Surrogate-model predictions

crystal	functional	remark	work of separation [J/m²]
hexagonal Co(10-11) on top of hexagonal Na3Sb(0001)	ML-r2SCAN+rVV10	this method failed a lab check: work of separation	1.08
orthorhombic ScGe(010) on top of WC-type MoP(0001)	ML-r2SCAN+rVV10	-	3.61
bcc Li(110) on top of trigonal CaMg2N2(0001)	ML-r2SCAN+rVV10	this method failed a lab check: work of separation	0.74
hexagonal Ho(0001) on top of hexagonal MoTe2(0001)	ML-r2SCAN+rVV10	this method failed a lab check: work of separation	1.74
trigonal Sm2O2S(01-11) on top of cubic BaO(100)	ML-r2SCAN+rVV10	-	0.88
rhombohedral Ni3Se2(10-11) on top of cubic CdSe(100)	ML-r2SCAN+rVV10	this method failed a lab check: work of separation	0.98
cubic LaZn(111) on top of orthorhombic Co2Si(001)	ML-r2SCAN+rVV10	-	3.01
β-Mn-type Mo3Al2C(110) on top of orthorhombic Bi2S3(100)	ML-r2SCAN+rVV10	this method failed a lab check: work of separation	1.74
tetragonal MoO2(101) on top of orthorhombic BaAg2(011)	ML-r2SCAN+rVV10	-	1.55
cubic Nb3Sn(111) on top of cubic La(111)	ML-r2SCAN+rVV10	-	2.73
monoclinic Ni3Sn4(001) on top of α-MoB(001)	ML-r2SCAN+rVV10	-	2.75
Cu3Au(111) on B-ended ZrB2(0001) (aluminium diboride structure)	ML-r2SCAN+rVV10	this method has passed no lab check, and failed one on pairs that react	3.55
A15 Nb3Au(100) on top of cubic Ta3Al2C(100)	ML-r2SCAN+rVV10	-	4.89
tetragonal BaNb7O9(001) on top of α-Al(111)	ML-r2SCAN+rVV10	-	1.04
P4/mmm MnPt(101) on I4/mmm TaNi2(001)	ML-r2SCAN+rVV10	-	3.9
TiAl(101) on TiC(110) (rock salt structure)	ML-r2SCAN+rVV10	this method has passed no lab check, and failed one on pairs that react	4.47
P6/mmm HfB2(0001) on Fm-3m TaN(100)	ML-r2SCAN+rVV10	-	4.12
Ba(110) on ScB2(10−11) (aluminium diboride structure)	ML-r2SCAN+rVV10	this method has passed no lab check, and failed one on pairs that react	1.55
Pt(111) coating on ZnAl2O4(001)	ML-r2SCAN+rVV10	this method failed a lab check: a work of adhesion's change between two substrates	0.98
P63/mmc Ta2GaC(0001) on P21/c LaVO4(010)	ML-r2SCAN+rVV10	this method failed a lab check: work of separation	1.94
hexagonal Ni3N(0001) on top of cubic SnTe(111)	ML-r2SCAN+rVV10	this method failed a lab check: work of separation	1.73
rhombohedral Ti5Al2C3(0001) on top of hexagonal Zr5Ge3(10-10)	ML-r2SCAN+rVV10	-	3.84
cubic GeTe(100) on top of tetragonal MnO2(100)	ML-r2SCAN+rVV10	-	0.96
Pm-3m YAg(110) on Cmcm ZrSi2(010)	ML-r2SCAN+rVV10	-	3.21
Sr(001) coating on Si-terminated La2SiO5(010)	ML-r2SCAN+rVV10	this method failed a lab check: a work of adhesion's change between two substrates	0.8
orthorhombic NiSi(001) on top of hexagonal GaN(10-10)	ML-r2SCAN+rVV10	this method failed a lab check: work of separation	3.52
cubic V3Ge(100) on top of orthorhombic ScAlO3(100)	ML-r2SCAN+rVV10	this method failed a lab check: work of separation	2.2
P2/c ZnWO4(111) on P2/c YTaO4(11-1)	ML-r2SCAN+rVV10	-	1.23
I4/mcm Co2B(110) on I4/mmm NbGa3(101)	ML-r2SCAN+rVV10	-	4.16
orthorhombic GeS(100) on top of trigonal Ag2BaS2(0001)	ML-r2SCAN+rVV10	-	0.65
tetragonal Hf3Te2(001) on top of hexagonal Hf5Si3(10-10)	ML-r2SCAN+rVV10	-	1.9
B20 PdGa(100) on top of tetragonal ZrSiSe(001)	ML-r2SCAN+rVV10	-	0.89